These notes report only estimates from a machine-learned model of what the named methods would give, not calculations or measurements. Some random noise has been added.

For the interstitial trapping energy (energy before capture minus energy after, neutral charge states throughout) for the defect in α-Ge made by adding interstitial Pd to a vacancy whose nearest neighbours include three Ga, the surrogate HSE06 hybrid DFT value is about 2.85 eV.
According to surrogate HSE06 hybrid DFT, the attachment energy (one extra neutral interstitial joining a neutral cluster, positive if bound) for α-Ge containing B at an interstitial site attached to a cluster of four C substituted next to a vacancy equals 4.09 eV.
Applied to B on Ge's site next to interstitial Hf in diamond-cubic Ge (Fd-3m), surrogate HSE06 hybrid DFT gives the E_bind (positive = bound) for neutral defects as about 1.3 eV.
Result for a dopant-vacancy complex of composition ZnGa3V in diamond-cubic Ge (Fd$\bar{3}$m) (remark: all defects neutral), surrogate HSE06 hybrid DFT level, total vacancy-dopant binding energy: 2.7 eV.
The surrogate HSE06 hybrid DFT value of the binding energy (positive if they attract) (between neutral defects) for the niobium–lithium complex (Nb<sub>Si</sub>–Li<sub>Ge</sub>) in zinc-blende Si<sub>0.5</sub>Ge<sub>0.5</sub> (No. 216, long-range-ordered alloy) is 3.4 eV.
Using surrogate HSE06 hybrid DFT, we find that the stepwise interstitial binding energy for one N atom in an interstitial position bound to a monovacancy with one Sn substituted in its first shell in Si-I (remark: all defects neutral) is about 3.8 eV.
The surrogate HSE06 hybrid DFT value of the interstitial-to-cluster binding energy for a vacant site bordered by one In in substitutional positions in Si-I after capturing one Cl atom in an interstitial position (remark: all defects neutral) is about 3.4 eV.
Our surrogate HSE06 hybrid DFT estimate of the incremental interstitial binding energy for interstitial S attached to a complex of one vacancy and three Mg on adjoining lattice sites in Ge (remark: all defects neutral) is 4.8 eV.
The entry for a vacant site bordered by one Ga and two Sb in substitutional positions in α-germanium (remark: all defects neutral) records the surrogate HSE06 hybrid DFT cumulative binding energy as 3.9 eV.
System: the Ti interstitial added to a vacancy decorated with four C on adjacent substitutional sites in diamond-cubic Ge (Fd-3m); functional: surrogate HSE06 hybrid DFT; interstitial binding energy (relative to the existing neutral cluster and a distant neutral interstitial, positive if bound): 5.3 eV.
For Zr at an interstitial site attached to the Sb4V cluster in Si, we find the surrogate HSE06 hybrid DFT attachment energy (one extra neutral interstitial joining a neutral cluster, positive if bound) to be about 1.38 eV.
Using surrogate HSE06 hybrid DFT, we find that the binding energy (positive if they attract) (between neutral defects) for a Ni(Si)-Oᵢ pair in Si is 0.41 eV.
For a defect pair of a substitutional Ag impurity and interstitial Mn (Ag(Si)–Mnᵢ) in Si-I, the pair binding energy (isolated defects minus complex) for neutral pair from neutral constituents expected from surrogate HSE06 hybrid DFT is 2.0 eV.
